| compound | functional | remark | work of separation W_sep [J/m²] |
|---|---|---|---|
| film of PrBr3(10-10) (P63/m) on TaN(100) (Fm-3m) | ML-r²SCAN+rVV10 | this method failed a lab check | 0.46 |
| film of W2C(010) (Pbcn) on Na2Se(110) (Fm-3m), coincidence cell 3 | ML-r²SCAN+rVV10 | this method failed a lab check | 1.38 |
| film of CaCN2(01-12) (R-3m) on AlInAs2(001) (P-4m2) [zincblende (100)] | ML-r²SCAN+rVV10 | this method failed a lab check | 0.59 |
| Pbcn BiVO4(010) on Fd-3m Ge(111) | ML-r²SCAN+rVV10 | this method failed a lab check | 0.93 |
| film of CuS2(110) (Pa-3) on HoS(100) (Fm-3m), coincidence cell 2 | ML-r²SCAN+rVV10 | this method failed a lab check | 2.76 |
| film of NiB(111) (Cmcm) on SrZrN2(10-14) (R-3m) | ML-r²SCAN+rVV10 | this method failed a lab check | 1.89 |
| film of Mg2Ge(110) (Fm-3m) on KPrO2(10-14) (R-3m) | ML-r²SCAN+rVV10 | this method failed a lab check | 0.78 |
| film of NbP(101) (I41md) on Sr3BiN(110) (Pm-3m) | ML-r²SCAN+rVV10 | this method failed a lab check | 1.28 |
| film of Ni(100) (Fm-3m) on ZnGeAs2(110) (I-42d) | ML-r²SCAN+rVV10 | this method failed a lab check | 2.90 |
| film of Ti3InN(110) (Pm-3m) on WSe2(0001) (P63/mmc) | ML-r²SCAN+rVV10 | this method failed a lab check | 1.45 |
| P-3m1 Sm2O2S(01-11) on Pnma Ir2Si(100) | ML-r²SCAN+rVV10 | this method failed a lab check | 2.00 |
| Im-3m Li(100) on Cmcm NiB(010) | ML-r²SCAN+rVV10 | this method failed a lab check | 2.22 |